Estimated by a model fitted to DFT

Compound & Space group & System & Method & Remark & Result \\
\hline
anatase TiO2 & I41/amd & Re on Ti's site next to interstitial N & ML-estimated HSE06 & shallow levels aren't counted & +2/+1 level, VBM-referenced 2.78 eV \\
quartz-type GeO2 & - & first-neighbour pair formed by an interstitial C atom and one Al atom in place of a host Ge atom & estimated HSE06 & - & binding energy associated with Al_Ge(-1) + C_i(+2) → Al_Ge–C_i(+1) 2.5 eV \\
HfZrO4 & Pc & Al_Hf-Na_i complex, an ordered alloy & ML-HSE06 & shallow levels aren't counted & 0/-1 charge-state transition energy above the VBM 5.54 eV \\
alpha-quartz SiO2 & P3221 & Ge on Si's site next to Li on Si's site & ML-estimated HSE06 & - & binding energy of the pair in charge state -3 0.19 eV \\
BN & F-43m & single Li atom replacing B adjacent to the B vacancy & ML-predicted HSE06 & - & neutral-state association energy 2.43 eV \\
α-Al2O3 & - & Ba replacing an Al atom next to a V_Al vacancy & ML-predicted HSE06 & shallow levels aren't counted & ε(+2/+1) referenced to the valence band edge 0.64 eV \\
monoclinic HfO2 & - & C on Hf's site next to Lu on Hf's site & ML-HSE06 & shallow levels aren't counted & transition level above valence band (0/-1) 1.09 eV \\
silicon & - & Sb substituting for Si and a single O atom replacing Si side by side & ML-estimated HSE06 & - & binding energy (positive if they attract) (O_Si(0) + Sb_Si(+1) → O_Si–Sb_Si(+1)) 1.21 eV \\
3C-SiC & - & nearest-neighbour pair of H at an interstitial site and substitutional Ge on the C site & estimated HSE06 & - & fixed-charge binding energy for Ge_C(0) + H_i(-1) → Ge_C–H_i(-1) 0.13 eV \\
wurtzite GaN & - & nearest-neighbour configuration of Mn occupying one Ga site and Ta occupying one Ga site & ML-estimated HSE06 & shallow levels aren't counted & +2/+1 charge-state transition energy above the VBM 0.73 eV \\
tetragonal ZrO2 & - & +1 state of Sc(i) & surrogate r2SCAN & - & migration barrier 1.93 eV \\
bixbyite In2O3 & - & +1 state of P on interstitial sites & surrogate r2SCAN & - & long-range migration barrier 1.56 eV \\
germanium & - & Pt on Ge's site next to a vacancy of Ge & ML-predicted HSE06 & - & binding energy with the Fermi level at mid-gap 2.15 eV \\
fluorite CaF2 & - & complex of a C_i interstitial and interstitial H & estimated HSE06 & - & association energy for C_i(0) + H_i(-1) → C_i–H_i(-1) 1.31 eV \\
crystalline InGaZnO4, with Ga and Zn ordered in rows & - & As atom at an interstitial site carrying total charge +5 & ML-HSE06 & - & migration enthalpy 1.97 eV \\
rhombohedral LaAlO3 & - & Mo on La's site next to Ti on La's site & ML-HSE06 & shallow levels aren't counted & E(0/-1) − E_VBM 4.4 eV \\
wurtzite AlN & - & complex of Te at a site normally held by N and Mg at a site normally held by Al at nearest-neighbour separation & ML-HSE06 & shallow levels aren't counted & transition level for +1/0 relative to the VBM 1.45 eV \\
GaAs & - & vacancy-assisted Si on As sites (with V_As) with charge -2, zinc-blende & estimated HSE06 & - & long-range migration barrier 2.71 eV \\
2H-WSe2 & - & La-on-W substitution with the N_Se substitutional defect as its nearest neighbour & surrogate HSE06 & shallow levels aren't counted & transition level above valence band (0/-1) 0.58 eV \\
2H-MoS2 & - & Sn_Mo-V_Mo pair & surrogate HSE06 & shallow levels aren't counted & ε(-2/-3) − E_V 1.16 eV \\
ZrSiO4 & I41/amd & Mg on Si's site next to Zn on Zr's site & ML-predicted HSE06 & shallow levels aren't counted & +1/0 level relative to the VBM 0.52 eV \\
sinoite (Si2N2O) & - & S on N's site next to Te on O's site & ML-estimated HSE06 & - & binding energy (positive if they attract) (Fermi level at the valence band's top) -0.74 eV \\
SiGe, ordered as zinc blende (the real alloy is random) & - & first-neighbour pair formed by Sn at a site normally held by Si and N at a site normally held by Si & estimated HSE06 & - & binding energy (positive if they attract) (Fermi level at the conduction band's bottom) 0.27 eV \\